These calculated values have been blurred a little, so none is exact

The vacancy–C complex ($\mathrm{Vac_{Al}}$–$\mathrm{C_{Al}}$) in α-alumina [R$\bar{3}$c] was studied in approximate DFT-HSE06, where its transition level above valence band (+1/0) equals 1.37 eV.

The N–As complex ($\mathrm{N_{O}}$–$\mathrm{As_{Ge}}$) in tetragonal germanium dioxide was studied in approximate DFT-HSE06, where its transition level above valence band (+1/0) equals 1.98 eV.

The vacancy–vacancy complex ($\mathrm{Vac_{O}}$–$\mathrm{Vac_{O}}$) in wurtzite zinc oxide [P6$_{3}$mc] was studied in approximate DFT-HSE06, where its binding energy (positive if they attract) (between neutral defects) equals 0.12 eV.

Within approximate DFT-HSE06, the Zr–Y complex ($\mathrm{Zr_{Hf}}$–$\mathrm{Y_{Hf}}$) in monoclinic hafnium oxide is found to have a transition level above valence band (+1/0) of 1.13 eV.

F on C's site next to a vacancy of Si in 4H-SiC [P63mc] was studied in approximate DFT-HSE06, where its transition level above valence band (+1/0) equals 1.98 eV.

Within approximate DFT-r2SCAN, the Zr–vacancy pair moving on the Sn sublattice in rutile tin dioxide (net charge -4) is found to have a migration barrier (in all three dimensions) of 4.08 eV.

The Cr–Al complex ($\mathrm{Cr_{i}}$–$\mathrm{Al_{Si}}$) in diamond cubic silicon [Fd$\bar{3}$m] was studied in approximate DFT-HSE06, where its binding energy (positive if they attract) (Fermi level at the valence band's top) equals 1.3 eV.

The Sb–C complex ($\mathrm{Sb_{Ge}}$–$\mathrm{C_{Ge}}$) in germanium-I was studied in approximate DFT-HSE06, where its binding energy (positive if they attract) (between neutral defects) equals -0.15 eV.